The tabulated ML-estimated volume per atom of SrGa2Sb2 is 28 Å³. The tabulated ML-estimated band gap of Bi1.42Sb0.58Te1.3Se1.7 is 0.31 eV. The tabulated ML-estimated band gap of Sm0.6Ga1.4Ir2O7 is 0.31 eV. The tabulated ML-estimated band gap of tetragonal Gd2NiO4 (I4/mmm) is 3.35 eV.